Properties predicted by machine learning (not first-principles results)

With ML-r2SCAN with hybrid band edges, we obtain for amorphous B0.9Nb0.1O1.6 on GaAs (remark: a learned potential made the glass; this method failed a lab check) an electron barrier of 2.33 eV.
With ML-r2SCAN with hybrid band edges, we obtain for an amorphous Er₀.₅Zn₀.₅O₀.₉₁N₀.₂₃ gate dielectric on InSb (remark: a learned potential made the glass; this method failed a lab check; 4f levels left out) an electron barrier of 1.88 eV.
With ML-r2SCAN with hybrid band edges, we obtain for amorphous Nd2O3 on monolayer WSe2 (remark: a learned potential made the glass; this method failed a lab check; 4f levels left out) an electron barrier of 2.74 eV.
Calculations on an amorphous Al₀.₈Y₀.₂O₁.₅ gate dielectric on 1L MoTe₂ with ML-r2SCAN with hybrid band edges (remark: a learned potential made the glass; this method failed a lab check) yield an electron barrier of 1.82 eV.
Calculations on an amorphous Dy₀.₇Si₀.₃O₁.₆₅ gate dielectric on 1L MoS₂ with ML-r2SCAN with hybrid band edges (remark: a learned potential made the glass; this method failed a lab check; 4f levels left out) yield an electron barrier of 3.30 eV.
Calculations on amorphous Y0.7Hf0.3O1N0.43 on Si with ML-r2SCAN with hybrid band edges (remark: a learned potential made the glass; this method failed a lab check) yield an electron barrier of 1.21 eV.
With ML-r2SCAN with hybrid band edges, we obtain for an amorphous Sn₀.₈Ta₀.₂O₂.₁ gate dielectric on InSb (remark: a learned potential made the glass; this method failed a lab check) an electron barrier of 0.64 eV.
With ML-r2SCAN with hybrid band edges, we obtain for an amorphous Ga₀.₈Ta₀.₂O₁.₇ gate dielectric on Si (remark: a learned potential made the glass; this method failed a lab check) an electron barrier of 0.08 eV.
With ML-r2SCAN with hybrid band edges, we obtain for an amorphous Tm₀.₆Si₀.₄O₁.₇ gate dielectric on 4H-SiC (remark: a learned potential made the glass; this method failed a lab check; 4f levels left out) an electron barrier of 1.33 eV.
Calculations on an amorphous B₀.₈Mg₀.₂O₁.₂N₀.₁₃ gate dielectric on InGaAs₂ with ML-r2SCAN with hybrid band edges (remark: a learned potential made the glass; this method failed a lab check) yield an electron barrier of 4.46 eV.
With ML-r2SCAN with hybrid band edges, we obtain for an amorphous Sc₀.₇Ba₀.₃O₁.₃₅ gate dielectric on Ge (remark: a learned potential made the glass; this method failed a lab check) an electron barrier of 2.66 eV.
Calculations on an amorphous Ti₀.₇Ga₀.₃O₁.₈₅ gate dielectric on GaN with ML-r2SCAN with hybrid band edges (remark: a learned potential made the glass; this method failed a lab check) yield an electron barrier of 0.92 eV.
Calculations on an amorphous Sm₀.₈Al₀.₂O₁.₅ gate dielectric on GaN with ML-r2SCAN with hybrid band edges (remark: a learned potential made the glass; this method failed a lab check; 4f levels left out) yield an electron barrier of 1.52 eV.
Calculations on an amorphous Mg₂Nb₂O₇ gate dielectric on 1L WS₂ with ML-r2SCAN with hybrid band edges (remark: a learned potential made the glass; this method failed a lab check) yield an electron barrier of 1.12 eV.
Calculations on an amorphous Al₀.₈La₀.₂O₁.₀₉N₀.₂₇ gate dielectric on Ge with ML-r2SCAN with hybrid band edges (remark: a learned potential made the glass; this method failed a lab check) yield an electron barrier of 2.51 eV.
Calculations on an amorphous BeₓMg₁₋ₓO (x = 0.9) gate dielectric on InGaAs₂ with ML-r2SCAN with hybrid band edges (remark: a learned potential made the glass; this method failed a lab check) yield an electron barrier of 3.93 eV.
With ML-r2SCAN with hybrid band edges, we obtain for an amorphous PrNbO₄ gate dielectric on Si₃Ge (remark: a learned potential made the glass; this method failed a lab check; 4f levels left out) an electron barrier of 1.22 eV.
Calculations on an amorphous Sn₀.₆Sc₀.₄O₁.₃₁N₀.₃₃ gate dielectric on 4H-SiC with ML-r2SCAN with hybrid band edges (remark: a learned potential made the glass; this method failed a lab check) yield an electron barrier of -1.30 eV.
Calculations on an amorphous Sc₀.₈P₀.₂O₁.₅ gate dielectric on 3C-SiC with ML-r2SCAN with hybrid band edges (remark: a learned potential made the glass; this method failed a lab check) yield an electron barrier of 2.89 eV.
Calculations on an amorphous LuTaO₄ gate dielectric on 4H-SiC with ML-r2SCAN with hybrid band edges (remark: a learned potential made the glass; this method failed a lab check) yield an electron barrier of 0.37 eV.
Calculations on an amorphous Si₀.₇Sc₀.₃O₁.₈₅ gate dielectric on GaAs with ML-r2SCAN with hybrid band edges (remark: a learned potential made the glass; this method failed a lab check) yield an electron barrier of 3.29 eV.
With ML-r2SCAN with hybrid band edges, we obtain for amorphous Ta1O2.14N0.24 on Ga2AsSb (remark: a learned potential made the glass; this method failed a lab check) an electron barrier of 1.39 eV.
Calculations on an amorphous La₀.₈Zr₀.₂O₁.₆ gate dielectric on GaN with ML-r2SCAN with hybrid band edges (remark: a learned potential made the glass; this method failed a lab check) yield an electron barrier of 1.75 eV.
Calculations on an amorphous Lu₀.₆Al₀.₄O₁.₅ gate dielectric on 1L MoTe₂ with ML-r2SCAN with hybrid band edges (remark: a learned potential made the glass; this method failed a lab check) yield an electron barrier of 2.35 eV.